amorphous Ni–Ta–In–B (29 at.% Ni, 12 at.% Ta, 11 at.% In and 48 at.% B) by ML-r²SCAN (remark: a learned potential made the glass) → ΔE_f -0.1 eV/atom
amorphous Fe87Hf13 oxide by ML-r2SCAN+rVV10 (remark: a learned potential made the glass) → ΔE_f -2.3 eV/atom
amorphous Ga–Si–P–H (47 at.% Ga, 32 at.% Si, 15 at.% P and 6 at.% H, 2.698 g/cm3) by ML-r2SCAN+rVV10 (remark: a learned potential made the glass) → ΔE_f 0.1 eV/atom
amorphous B0.83Ga0.17Ox by ML-r2SCAN+rVV10 (remark: a learned potential made the glass) → ΔE_f -2.4 eV/atom
amorphous tin titanium oxide (Ti/(Sn+Ti) = 0.27) by ML-r2SCAN+rVV10 (remark: a learned potential made the glass) → ΔE_f -2.2 eV/atom
amorphous BiNaBOx (Bi:Na:B = 46:32:22) by ML-r2SCAN+rVV10 (remark: a learned potential made the glass) → ΔE_f -1.7 eV/atom
amorphous ZnAlInOx (Zn:Al:In = 70:26:4) by ML-r2SCAN+rVV10 (remark: a learned potential made the glass) → ΔE_f -2.0 eV/atom
amorphous Ag–Ge–Si–S (20 at.% Ag, 42 at.% Ge, 15 at.% Si and 23 at.% S) by ML-r2SCAN+rVV10 (remark: a learned potential made the glass) → ΔE_f 0.0 eV/atom
amorphous As–Sb–S (7 at.% As, 54 at.% Sb and 39 at.% S) by ML-r2SCAN+rVV10 (remark: a learned potential made the glass) → ΔE_f -0.1 eV/atom
amorphous In–Te–Se (13 at.% In, 31 at.% Te and 56 at.% Se) by ML-r2SCAN+rVV10 (remark: a learned potential made the glass) → ΔE_f -0.1 eV/atom
amorphous ZrBaHfOx (Zr:Ba:Hf = 88:7:5) by ML-r2SCAN+rVV10 (remark: a learned potential made the glass) → ΔE_f -3.7 eV/atom
amorphous Si47Mo28Al25 oxynitride with 13% N by ML-r2SCAN+rVV10 (remark: a learned potential made the glass) → ΔE_f -2.6 eV/atom
amorphous C25N26Si34H15 at 2.897 g/cm³ by ML-r2SCAN+rVV10 (remark: a learned potential made the glass) → ΔE_f -0.4 eV/atom
amorphous Sb35Ge18Te47 by ML-r2SCAN+rVV10 (remark: a learned potential made the glass) → ΔE_f 0.1 eV/atom
amorphous B79H17N4 at 1.439 g/cm³ by ML-r2SCAN+rVV10 (remark: a learned potential made the glass) → ΔE_f 0.1 eV/atom
amorphous Fe–Mn–W–B (41 at.% Fe, 23 at.% Mn, 14 at.% W and 22 at.% B) by ML-r²SCAN (remark: a learned potential made the glass) → ΔE_f 0.1 eV/atom
amorphous LaZrOx (La:Zr = 56:44) by ML-r2SCAN+rVV10 (remark: a learned potential made the glass) → ΔE_f -3.7 eV/atom
amorphous BiNbTiAlOx (Bi:Nb:Ti:Al = 51:28:12:9) by ML-r2SCAN+rVV10 (remark: a learned potential made the glass) → ΔE_f -2.3 eV/atom
amorphous Ti50La34Nb16 oxide by ML-r2SCAN+rVV10 (remark: a learned potential made the glass) → ΔE_f -3.5 eV/atom
amorphous Ca–W–Hf–P (47 at.% Ca, 40 at.% W, 7 at.% Hf and 6 at.% P) by ML-r²SCAN (remark: a learned potential made the glass) → ΔE_f 0.3 eV/atom
amorphous BSiNaOx (B:Si:Na = 40:32:28) by ML-r2SCAN+rVV10 (remark: a learned potential made the glass) → ΔE_f -2.6 eV/atom
amorphous MgZnHfOx (Mg:Zn:Hf = 55:37:8) by ML-r2SCAN+rVV10 (remark: a learned potential made the glass) → ΔE_f -2.5 eV/atom
amorphous Si85Al8Y7 oxide by ML-r2SCAN+rVV10 (remark: a learned potential made the glass) → ΔE_f -3.0 eV/atom
amorphous HfNbSiZrOx (Hf:Nb:Si:Zr = 76:9:8:7) by ML-r2SCAN+rVV10 (remark: a learned potential made the glass) → ΔE_f -3.6 eV/atom